{"compound": "Ba8Sr2Mg2Ga2OsTa2W3O30", "space_group": "Immm", "system": "(011) surface", "method": "ML-r²SCAN+U", "ionization energy [eV]": 3.07}
{"compound": "SrAlF6", "space_group": "Fm-3m", "method": "ML-DFT-PBEsol", "modulus of elasticity in shear [GPa]": 13.1}
{"compound": "Ir3Ga3P4", "space_group": "Im-3m", "method": "ML-DFT-r2SCAN", "formation energy [eV per atom]": -0.44}
{"compound": "a-SiO2/a-HfO2 (In oxide layer)", "method": "ML-DFT-r2SCAN", "remark": "a learned potential made the glass; this method failed a lab check; the HfO2 is largely crystalline", "ΔV_T [V]": -0.168}
{"compound": "amorphous Si57Al29Y14 oxynitride with 38% N", "method": "ML-DFT-HSE06", "remark": "a learned potential made the glass", "predicted gap with tail states [eV]": 4.43}
{"compound": "HfZnIn2Ga4", "space_group": "I4mm", "method": "ML-DFT-r2SCAN", "modulus of elasticity in shear [GPa]": 32.9}
{"compound": "Ti12FeNi3Ru3N", "space_group": "Cmcm", "method": "ML-DFT-r2SCAN", "predicted energy band gap [eV]": 0.00}
{"compound": "Cs2NaNbTe4", "space_group": "P-6", "system": "(11-20) surface", "method": "ML-r²SCAN+rVV10", "ionization energy [eV]": 4.05}
{"compound": "BaY4Au4", "space_group": "Immm", "method": "ML-DFT-r2SCAN", "modulus of elasticity in shear [GPa]": 20.1}
{"compound": "amorphous Si28S25Sb11Te36", "method": "ML-r²SCAN with HSE06's shift", "remark": "a learned potential made the glass; this method failed a lab check", "predicted optical gap E_opt from Tauc extrapolation [eV]": 1.32}
{"compound": "ZrCuSi2", "space_group": "P4/nmm", "system": "neutral copper vacancy, Cu-rich chemical potentials", "method": "ML-DFT-r2SCAN", "energy of formation [eV]": 1.43}
{"compound": "K2NaTmBr6", "space_group": "Fm-3m", "method": "ML-r²SCAN+rVV10", "modulus of elasticity in shear [GPa]": 9.9}